# A fitted model's guesses for real and hypothetical materials (not calculations)

Crystal  Symmetry  Theory  Absolute value of the hydrostatic piezoelectric charge coefficient [pC/N]
Mg4Te3S  Pmm2  ML-r2SCAN+rVV10 and r2SCAN  0.2
ordered Mg0.4Cd0.2Zn0.4S  I-4m2, No. 119  ML-r2SCAN+rVV10 and r2SCAN  0.0
MgZn3Se4  I-42m  ML-r2SCAN  0.0
DyTiO4  I4122  ML-r2SCAN+U and HSE06  0.0
Ho3CuGeS8  P63  ML-r2SCAN  13.3
ordered ZnSe0.2Te0.8  P3m1, No. 156  ML-r2SCAN  0.5
Ag2ScGaS4  I-4  ML-r2SCAN  0.0
Rb2VO8P2  P4bm, No. 100  ML-r2SCAN+U and HSE06  3.9